Estimates from a network trained on simulations for known or invented materials (not simulated directly):

We ran ML-r2SCAN on orthorhombic TlInF6 in Cmme, orthorhombic and found that its electronic permittivity is 2.58.
When antifluorite Na2O is calculated with ML-r2SCAN, the electronic permittivity by r2SCAN is 2.74.
When orthorhombic CuAl3O5 in Pmn21, orthorhombic is calculated with ML-r2SCAN, the electronic permittivity by r2SCAN is 3.62.
We ran ML-r2SCAN on orthorhombic CuBe2AlS4 in Pmn21, orthorhombic and found that its electronic permittivity is 5.48.
We ran ML-r2SCAN on triclinic SnC5ONH4SCl in P-1, triclinic and found that its electronic permittivity is 3.60.
When cubic Zr3N4 in I-43d, cubic is calculated with ML-HSE06, the electronic permittivity is 10.2.
When trigonal Mg4CdSe5 in P3m1, trigonal is calculated with ML-r2SCAN, the electronic permittivity by r2SCAN is 4.61.
When UO2F2 in Pnma is calculated with ML-HSE06, the electronic permittivity is 2.94.
We ran ML-HSE06 on rhombohedral K8Cd2Br9Cl3 in R-3c, rhombohedral and found that its electronic permittivity is 2.70.
We ran ML-r2SCAN on tetragonal NaBa4Sc2B8O18ICl2 in P42nm, tetragonal and found that its electronic permittivity is 3.03.
We ran ML-HSE06 on rhombohedral NaScSe2 in R-3m, rhombohedral and found that its electronic permittivity is 5.92.
When orthorhombic Sr2CaS3 in Immm, orthorhombic is calculated with ML-r²SCAN and r²SCAN+rVV10, the electronic permittivity is 4.41.
We ran ML-r2SCAN on tetragonal AgBS2O8 in P4/ncc, tetragonal and found that its electronic permittivity is 2.74.
When monoclinic Cs2As4O11 in C2/m, monoclinic is calculated with ML-r2SCAN, the electronic permittivity by r2SCAN is 2.99.
When orthorhombic YNbO4 in P21212, orthorhombic is calculated with ML-r2SCAN, the electronic permittivity by r2SCAN is 4.73.
We ran ML-HSE06 on tetragonal CaSrSnO4 in I-42m, tetragonal and found that its electronic permittivity is 3.48.
We ran ML-r2SCAN on orthorhombic Ba2Y3Si2O8F5 in Pba2, orthorhombic and found that its electronic permittivity is 2.90.
We ran ML-HSE06 on hexagonal Ca4FeO2F12 in P-62c, hexagonal and found that its electronic permittivity is 2.56.
When tetragonal MgSnN2 in I-42d, tetragonal is calculated with ML-r2SCAN, the electronic permittivity by r2SCAN is 5.69.
We ran ML-r2SCAN on rhombohedral Sc3In5O12 in R-3, rhombohedral and found that its electronic permittivity is 4.27.
We ran ML-r²SCAN and r²SCAN+rVV10 on tetragonal Cs3MgBr5 in I4/mcm, tetragonal and found that its electronic permittivity is 2.73.
When triclinic Zn3V2O8 in P-1, triclinic is calculated with ML-r2SCAN, the electronic permittivity by r2SCAN is 4.24.
When monoclinic C6H11N3O3 in P21, monoclinic is calculated with ML-HSE06, the electronic permittivity is 2.49.
When monoclinic GdIn3Ge4O14 in C2/m, monoclinic is calculated with ML-HSE06, the electronic permittivity is 3.70.
When trigonal MnZnNi4F12 in P-3m1, trigonal is calculated with ML-r²SCAN+rVV10 and HSE06, the electronic permittivity is 2.41.
We ran ML-HSE06 on kononovite (NaMg(SO4)F) and found that its electronic permittivity is 2.23.
When triclinic PbSc2(SeO3)4 in P1, triclinic is calculated with ML-HSE06, on the structure from r²SCAN, the electronic permittivity is 3.46.
When triclinic In2V2H7 in P-1, triclinic is calculated with ML-r²SCAN+U and HSE06, the electronic permittivity is 9.0.
When triclinic Y16CoW7O48 in P1, triclinic is calculated with ML-HSE06, the electronic permittivity is 4.53.
When rhombohedral La3ZrAs2F7 in R3m, rhombohedral is calculated with ML-r2SCAN, the electronic permittivity is 7.67.
When monoclinic K2PbF6 in C2/c, monoclinic is calculated with ML-HSE06, the electronic permittivity is 2.18.
When La2CuZrO6 in P21/m is calculated with ML-r2SCAN, the electronic permittivity is 5.47.